Neural-network predictions for possibly hypothetical materials.

Crystal  Functional  Remark  Work of separation with slabs frozen at the interface geometry [J m-2]
Nb3La on top of a-Al2O3  ML-DFT (r2SCAN)  a learned potential made the glass  2.43
crystalline Ta3TiN4 on top of a-HfO2  ML-DFT (r2SCAN)  a learned potential made the glass  1.28